Estimated by a model fitted to DFT

At the ML-estimated r²SCAN+rVV10 level, a film of ScGe(001) (Cmcm) on SrPd$_{2}$(100) (Fd$\bar{3}$m) shows a separation work of 2.18 J/m².